# Output of a DFT surrogate for materials that may not exist (not simulated directly)

1. CuAg in Pm-3m: ML-r²SCAN shear modulus 30.9 GPa